Estimated by a model fitted to DFT

{"formula": "V₆Si₅(010) on a TeO₂(100) substrate", "xc": "surrogate r2SCAN+rVV10", "remark": "this method failed a lab check: work of separation", "W_sep [J/m²]": 3.6}
{"formula": "Nb₅N₆(0001) on a TbHg(111) substrate", "xc": "surrogate r2SCAN+rVV10", "W_sep [J/m²]": 3.4}